Predictions of a model fitted to DFT (not first-principles results).

Compound & Theory & Remark & Angle of contact [°] \\
\hline
Rh(111)/YTaO$_{4}$($\bar{1}$11) & ML-r2SCAN+rVV10 & this method failed a lab check & 123 \\
AgMg(110)/Y-terminated YB$_{2}$(11$\bar{2}$1) & ML-r2SCAN+rVV10 & this method failed a lab check & 57 \\